At the ML-r2SCAN+rVV10 level, La₆PdBi₂ (P6mm, no. 183) shows a density of states at the Fermi level of 0.7 per eV per atom.
According to ML-DFT-r2SCAN, Ag4Zn2Ge5 (C2/m) has a density of states at the Fermi level of 0.29 per eV per atom.
At the ML-DFT-r2SCAN level, Mg4AlS4 (I-42m) shows a density of states at the Fermi level of 0.13 per eV per atom.
According to ML-DFT-r2SCAN, Sc₃AsTe₂ (C2/m, no. 12) has a density of states at the Fermi level of 0.56 per eV per atom.